Surrogate-model predictions

crystal & method & remark & work of separation [J/m2] \\
\hline
L12 NbIr3(110)/orthorhombic FeB(001) stack & ML-estimated r2SCAN+rVV10 & - & 4.57 \\
Fm-3m LuS(100) on Fm-3m Na2Se(110) & ML-estimated r2SCAN+rVV10 & this method failed a lab check: work of separation & 0.47 \\